Estimated by a model fitted to DFT

formula, space group, case, theory, remark, result
monoclinic zirconium oxide, "P2₁/c, #14", Si-on-O substitution neighboring a Be-on-Zr substitution (Si_O–Be_Zr), ML-estimated HSE06, -, binding energy (isolated defects minus complex) for Be_Zr[2-] + Si_O[-] → (Be_Zr–Si_O)[3-] 0.99 eV
HfZrO4, Pc, "Se on O's site next to interstitial H, an ordered alloy", ML-estimated HSE06, -, binding energy (isolated defects minus complex) for E_F = E_v + E_g/2 0.24 eV
Al2O3, C2/m, "Mo migration by the interstitial mechanism, θ-phase, charge +1", ML-predicted HSE06, -, migration barrier 0.76 eV
wurtzite AlN, P63mc, Nb on Al's site next to interstitial N, ML-predicted HSE06, shallow levels aren't counted, (2+/+) charge transition level below the CBM 4.69 eV
wurtzite GaN, P63mc, interstitial H next to interstitial Li, estimated HSE06, -, binding energy (isolated defects minus complex) for Hᵢ[+] + Liᵢ[+] → (Hᵢ–Liᵢ)[2+] -0.23 eV
2H-molybdenum(IV) sulfide, -, Na at an interstitial site neighboring Cl at an interstitial site (Naᵢ–Clᵢ), ML-HSE06, -, binding energy (isolated defects minus complex) for Clᵢ[+] + Naᵢ[+] → (Clᵢ–Naᵢ)[2+] -0.13 eV
cubic CdTe (cadmium telluride), "F4̄3m, #216", "Coᵢ migration, zinc-blende, 2+ charge state", ML-HSE06, -, migration barrier 0.53 eV
β-gallia, "C2/m, #12", native O interstitial neighboring a Zn-on-Ga substitution (Oᵢ–Zn_Ga), estimated HSE06, shallow levels aren't counted, (-/3-) charge transition level below the CBM 0.48 eV
hexagonal Si₃N₄ (silicon nitride), "P6₃/m, #176", "Luᵢ migration, β-phase, 3+ charge state", ML-r²SCAN, -, migration barrier 0.33 eV
cubic boron nitride, -, Ni-on-B substitution neighboring a F-on-N substitution (Ni_B–F_N), ML-HSE06, -, "binding energy (isolated defects minus complex) for p-type limit, E_F = E_v 1.06 eV"
silicon-I, -, substitutional Pd neighboring substitutional Ge (Pd_Si–Ge_Si), ML-HSE06, shallow levels aren't counted, (0/-) charge transition level above the VBM 0.94 eV
cubic InP (indium(III) phosphide), "F4̄3m, #216", "Cl–vacancy pair moving on the P sublattice, zinc-blende, 3+ charge state", ML-HSE06, -, migration barrier 2.29 eV